A fitted model's guesses for known or invented materials

ML-r²SCAN run on (100) triclinic AlKH4P4O14 surface (space group No. 2), from the bulk band edges finished: ionization energy = 7.96 eV
ML-r²SCAN+rVV10 with HSE06 band edges run on Fm-3m Ni(110) on Pmc21 AlInN2(010) [wurtzite (10-10)] (remark: this method failed a lab check) finished: electron barrier = 0.78 eV
ML-r²SCAN run on Na4Zn3F10 (space group C2/c) finished: electron effective mass = 0.54 electron masses
ML-r²SCAN run on Y3Be3N5 (space group P63/mmc), (11-22) surface finished: ionization energy = 3.46 eV